Learned estimates of DFT results for real and hypothetical materials (not calculations).

With ML-DFT-r2SCAN, we obtain for In$_7$GaTe$_4$O$_{24}$ (P1) a r2SCAN-BTE orientationally averaged lattice thermal conductivity at 300 K in the isotopically pure limit of 6 W m⁻¹ K⁻¹. With ML-DFT-r2SCAN, we obtain for Ca$_3$ScRhO$_6$ (R$\bar{3}$c) (evaluated at temperature T = 300 K) an isotopically pure κ$_{ph}$ of 5 W m⁻¹ K⁻¹. Calculations on NaCdCrF$_6$ (P321) (evaluated at temperature T = 300 K) with ML-r²SCAN+U yield an isotopically pure κ$_{ph}$ of 1.8 W m⁻¹ K⁻¹. With ML-r²SCAN+rVV10, we obtain for Na$_3$BiCl$_6$ (C2) a r2SCAN-BTE orientationally averaged lattice thermal conductivity at 300 K in the isotopically pure limit of 0.6 W m⁻¹ K⁻¹. With ML-DFT-r2SCAN, we obtain for LuBiS$_3$ (R3c) a r2SCAN-BTE orientationally averaged lattice thermal conductivity at 300 K in the isotopically pure limit of 2.0 W m⁻¹ K⁻¹. Calculations on Zn2AsN3 (Cmc21) with ML-r²SCAN+rVV10 yield a r2SCAN-BTE orientationally averaged lattice thermal conductivity at 300 K in the isotopically pure limit of 41 W m⁻¹ K⁻¹. With ML-DFT-r2SCAN, we obtain for BaSrCa2Ti4Si4O20 (P-1) (at 300 K) an isotopically pure κ$_{ph}$ of 3.2 W m⁻¹ K⁻¹. With ML-DFT-r2SCAN, we obtain for Ta3Co3GaSiAs (C222) (at 300 K) an isotopically pure κ$_{ph}$ of 22 W m⁻¹ K⁻¹. With ML-r²SCAN+rVV10, we obtain for Sr$_5$Mn$_6$In$_6$S$_{20}$ (Cccm) a r2SCAN-BTE orientationally averaged lattice thermal conductivity at 300 K in the isotopically pure limit of 1.2 W m⁻¹ K⁻¹. Calculations on Ca$_{10}$Cr$_3$Sb$_5$Rh$_2$O$_{30}$ (P2$_1$/m) (evaluated at temperature T = 300 K) with ML-r²SCAN+U yield an isotopically pure κ$_{ph}$ of 6 W m⁻¹ K⁻¹. With ML-r²SCAN+rVV10, we obtain for AgMgGaTe$_3$ (Cm) (evaluated at temperature T = 300 K) an isotopically pure κ$_{ph}$ of 2.1 W m⁻¹ K⁻¹. With ML-DFT-r2SCAN, we obtain for BaLa2In2Se7 (P42/mnm) (at 300 K) an isotopically pure κ$_{ph}$ of 0.7 W m⁻¹ K⁻¹. With ML-DFT-r2SCAN, we obtain for AuAlO2 (P63/mmc) (at 300 K) an isotopically pure κ$_{ph}$ of 40 W m⁻¹ K⁻¹. Calculations on Ba$_2$Ra$_4$Y$_6$S$_{15}$ (P2$_1$/m) (evaluated at temperature T = 300 K) with ML-DFT-r2SCAN yield an isotopically pure κ$_{ph}$ of 1.7 W m⁻¹ K⁻¹. Calculations on CsDyBi2O5 (P21212) (temperature: 300) with ML-r²SCAN+rVV10 yield a r2SCAN-BTE orientationally averaged lattice thermal conductivity at 300 K in the isotopically pure limit of 1.9 W m⁻¹ K⁻¹. With ML-r²SCAN+rVV10, we obtain for MgZnSn$_2$As$_2$P$_2$ (R3m) (evaluated at temperature T = 300 K) an isotopically pure κ$_{ph}$ of 13 W m⁻¹ K⁻¹. Calculations on AgTcO$_4$ (I4$_1$/a) with ML-DFT-r2SCAN yield a r2SCAN-BTE orientationally averaged lattice thermal conductivity at 300 K in the isotopically pure limit of 0.9 W m⁻¹ K⁻¹. With ML-r²SCAN+rVV10, we obtain for Tm4Se3S3 (I213) a r2SCAN-BTE orientationally averaged lattice thermal conductivity at 300 K in the isotopically pure limit of 2.4 W m⁻¹ K⁻¹. Calculations on LiGa$_2$PN$_4$ (I$\bar{4}$) (evaluated at temperature T = 300 K) with ML-DFT-r2SCAN yield an isotopically pure κ$_{ph}$ of 62 W m⁻¹ K⁻¹. Calculations on Y2Fe2Ni19TeO26 (Pmn21) (at 300 K) with ML-r²SCAN+U yield an isotopically pure κ$_{ph}$ of 7 W m⁻¹ K⁻¹. Calculations on C$_8$H$_{14}$O$_2$N$_2$ (P$\bar{1}$) (evaluated at temperature T = 300 K) with ML-DFT-r2SCAN yield an isotopically pure κ$_{ph}$ of 2.0 W m⁻¹ K⁻¹. With ML-r²SCAN+U, we obtain for Na2Li2InGeO6 (C2) (at 300 K) an isotopically pure κ$_{ph}$ of 2.9 W m⁻¹ K⁻¹. With ML-DFT-r2SCAN, we obtain for Zr9O3N10 (P21/m) a r2SCAN-BTE orientationally averaged lattice thermal conductivity at 300 K in the isotopically pure limit of 6 W m⁻¹ K⁻¹. Calculations on Y$_3$AlTe$_6$ (I4$_1$/amd) (evaluated at temperature T = 300 K) with ML-r²SCAN+rVV10 yield an isotopically pure κ$_{ph}$ of 1.7 W m⁻¹ K⁻¹. With ML-DFT-r2SCAN, we obtain for Pb3NdAlTi3O12 (R3c) (temperature: 300) a r2SCAN-BTE orientationally averaged lattice thermal conductivity at 300 K in the isotopically pure limit of 1.6 W m⁻¹ K⁻¹. Calculations on Cu$_9$Be$_4$AsSi$_4$B$_2$S$_{20}$ (I$\bar{4}$) with ML-DFT-r2SCAN yield a r2SCAN-BTE orientationally averaged lattice thermal conductivity at 300 K in the isotopically pure limit of 6 W m⁻¹ K⁻¹. With ML-r²SCAN+rVV10, we obtain for RhI$_3$ (C2/m) (evaluated at temperature T = 300 K) an isotopically pure κ$_{ph}$ of 4 W m⁻¹ K⁻¹. Calculations on BaCeN2 (R-3m) (temperature: 300) with ML-r²SCAN+rVV10 yield a r2SCAN-BTE orientationally averaged lattice thermal conductivity at 300 K in the isotopically pure limit of 4 W m⁻¹ K⁻¹. Calculations on Pb$_2$CdS$_2$Br$_2$ (P$\bar{1}$) (evaluated at temperature T = 300 K) with ML-r²SCAN+rVV10 yield an isotopically pure κ$_{ph}$ of 0.7 W m⁻¹ K⁻¹. Calculations on As2O5 (C2/c) (at 300 K) with ML-DFT-r2SCAN yield an isotopically pure κ$_{ph}$ of 13 W m⁻¹ K⁻¹. Calculations on Mg$_4$FeS$_5$ (R$\bar{3}$m) with ML-DFT-r2SCAN yield a r2SCAN-BTE orientationally averaged lattice thermal conductivity at 300 K in the isotopically pure limit of 5 W m⁻¹ K⁻¹. Calculations on KFeCl$_2$F (P4/mmm) (evaluated at temperature T = 300 K) with ML-r²SCAN+U yield an isotopically pure κ$_{ph}$ of 1.8 W m⁻¹ K⁻¹.